Au3 Ba6 Sn1 (P2_1/m, #11) by ML-r2SCAN meta-GGA → predicted E_g 0.0 eV
In1 La1 Zr4 (Im-3m, #229) by ML-r2SCAN meta-GGA → predicted E_g 0.0 eV
In6 S1 Sb2 Se5 (Pm, #6) by ML-r2SCAN+rVV10 → predicted E_g 0.8 eV
Au4 Si2 Sr1 (Cmmm, #65) by ML-r2SCAN meta-GGA → predicted E_g 0.0 eV
C12H9AuCl3N3 (P-1, #2) by ML-r2SCAN+rVV10 → predicted E_g 1.6 eV
Al1 Np1 Pa3 Se16 Y3 (C2/m, #12) by ML-r2SCAN+rVV10 → predicted E_g 0.5 eV
Ag1 B1 Be1 Cd1 S4 (I-4, #82) by ML-r2SCAN+rVV10 → predicted E_g 2.6 eV
Na9HfAlFe4Co9 (Cmcm) by ML-r2SCAN meta-GGA → predicted E_g 0.0 eV
Cu3 Hg2 Mg3 O24 Pb1 V6 (P1, #1) by ML-r2SCAN+U → predicted E_g 1.6 eV
Co6 Ir2 Nb15 Rh10 (C2/m, #12) by ML-r2SCAN meta-GGA → predicted E_g 0.0 eV
Pm3CO2 (Aem2) by ML-r2SCAN meta-GGA (remark: 4f levels left out) → predicted E_g 0.0 eV
Na4Zr2TiO4(CO3)4 (C2/c) by ML-r2SCAN meta-GGA → predicted E_g 3.6 eV
Ga2CoIrPt2Rh2 (Fddd) by ML-r2SCAN meta-GGA → predicted E_g 0.0 eV
Hg3 I9 Li1 Na2 (Pna2_1, #33) by ML-r2SCAN+rVV10 → predicted E_g 2.2 eV
As2 Ti5 (Cmcm, #63) by ML-r2SCAN meta-GGA → predicted E_g 0.0 eV
In2 Ir1 Mg10 Rh7 (Pnnm, #58) by ML-r2SCAN meta-GGA → predicted E_g 0.0 eV